{"compound": "BaMg2Cd2O14", "space_group": "P21", "method": "ML-r²SCANh", "static relative permittivity": 8.2}